NaCsGeF₆ (Pbcm) by ML-DFT-r2SCAN => static dielectric constant 5.64